Estimates for ideal, clean interfaces

Formula; Functional; Work of separation (WoS) [J/m^2]
zinc chromite (110)/nickel ferrite (100) [spinel (110)] interface; estimated r2SCAN+rVV10; 3.85
niobium monoboride (111)/ErMg(111) interface; estimated r2SCAN+rVV10; 3.24